# ML estimates for possibly hypothetical materials (not first-principles results)

* dysprosium thulium oxide (DyTm3O6) (Ibca, no. 73): ML-HSE06, on the structure from r2SCAN high-frequency dielectric constant 3.6
* CaLaCrTiO6 (Cm, no. 8): ML-HSE06, on the structure from r2SCAN high-frequency dielectric constant 5.0
* lead tin oxide (Pb2SnO6) (C2/c, no. 15): ML-r2SCANh high-frequency dielectric constant 5.4
* Lu5GaS9 (P-1): ML-r2SCAN r2SCAN electronic dielectric constant 5.6
* CuAlSnGeAs4 (I-4): ML-r2SCAN high-frequency dielectric constant 15
* Ti2AlTlPb2Cl16 (Pm, no. 6): ML-r2SCAN r2SCAN electronic dielectric constant 3.6
* dimagnesium silicate (P-3m1, no. 164): ML-r2SCAN high-frequency dielectric constant 2.7
* Bi2Te3O12 (C2/c, no. 15): ML-r2SCAN r2SCAN electronic dielectric constant 4.5
* BaB4S7 (Pmn21, no. 31): ML-HSE06 high-frequency dielectric constant 5.7
* Th2SbON (I-4m2, no. 119): ML-r2SCAN r2SCAN electronic dielectric constant 12
* C8H5F3O2 (P21/c, no. 14): ML-HSE06 high-frequency dielectric constant 2.6
* strontium indium tantalum oxide (Sr2InTaO6) (Fm-3m, no. 225): ML-r2SCANh high-frequency dielectric constant 3.9
* ZnGe2F6 (C2/c, no. 15): ML-r2SCAN+U and HSE06 high-frequency dielectric constant 2.5
* calcium silver tin fluoride (Ca4AgSnF5) (R3m, no. 160): ML-r2SCAN+U and HSE06 high-frequency dielectric constant 5.5
* LaScO3 (R3c): ML-r2SCAN high-frequency dielectric constant 4.7
* KThPa2O3N3 (C2/m, no. 12): ML-r2SCAN r2SCAN electronic dielectric constant 5.3